Approximate values from a learned model for known or invented materials (not first-principles results).

Calculations on H₃₁C₂₃S₂NO₇ (space group Pnma) with ML-DFT (r2SCAN) yield an ε∞ (r2SCAN) of 2.62.